Within ML-r²SCAN+rVV10, the 1L ZrNCl/Ta2Se interface is found to have a work of adhesion W_adh for rigid separation of 0.31 J/m².
Within ML-r²SCAN+rVV10, the 1L α-In2Se3 (tetrahedral In down)/TaSe2 interface is found to have a work of adhesion W_adh for rigid separation of 0.24 J/m².
Within ML-r²SCAN+rVV10, the 1L SnSe/Cu(111) interface is found to have a work of adhesion W_adh for rigid separation of 1.11 J/m².
Within ML-r²SCAN+rVV10, the 1L α-In2Se3 (octahedral In down)/Ta2Se interface is found to have a work of adhesion W_adh for rigid separation of 0.41 J/m².